ML estimates for possibly hypothetical materials.

Q: What does ML-r2SCAN meta-GGA give for SrCa2ScS4 (Imm2)?
A: The reflectance dip wavelength is 664 nm.

Q: What does ML-r2SCAN meta-GGA give for ordered Ta0.5Nb0.5Ru (I4/mmm)?
A: The reflectance dip wavelength is 673 nm.

Q: What does ML-r2SCAN meta-GGA give for CaRh6CSb3 (P-6m2)?
A: The reflectance dip wavelength is 611 nm.

Task: estimate the ML-r2SCAN meta-GGA result for ordered BaGa0.75In0.25 (I4/mmm).
Answer: reflectance dip wavelength 583 nm

Q: What does ML-r2SCAN meta-GGA give for Sc10InBS8 (Fmm2)?
A: The reflectance dip wavelength is 472 nm.

Task: estimate the ML-r2SCAN meta-GGA result for TiGaIn4 (Cmc21).
Answer: reflectance dip wavelength 509 nm

Task: estimate the ML-r2SCAN meta-GGA result for Mg6Pt2Ag (Immm).
Answer: reflectance dip wavelength 497 nm

Q: What does ML-r2SCAN meta-GGA give for AgPdO3 (Fd-3m)?
A: The reflectance dip wavelength is 547 nm.

Q: What does ML-r2SCAN meta-GGA give for Ba2Pd2Zn (Immm)?
A: The reflectance dip wavelength is 466 nm.

Q: What does ML-r2SCAN meta-GGA give for CrNi2InN (P4/mmm)?
A: The reflectance dip wavelength is 460 nm.

Q: What does ML-r2SCAN meta-GGA give for PtCuBe4 (F-43m)?
A: The reflectance dip wavelength is 475 nm.

Task: estimate the ML-r2SCAN meta-GGA result for Ba6Mn8FeCo3 (Cmmm).
Answer: reflectance dip wavelength 500 nm

Q: What does ML-r2SCAN meta-GGA give for Ba2Fe4AuGe3 (P-4m2)?
A: The reflectance dip wavelength is 524 nm.

Task: estimate the ML-r2SCAN meta-GGA result for TiRh3Zn2 (P4/mmm).
Answer: reflectance dip wavelength 558 nm

Task: estimate the ML-r2SCAN meta-GGA result for Tc3TiRh12 (P4/mmm).
Answer: reflectance dip wavelength 469 nm

Q: What does ML-r2SCAN meta-GGA give for V6Ru2Cu (Immm)?
A: The reflectance dip wavelength is 456 nm.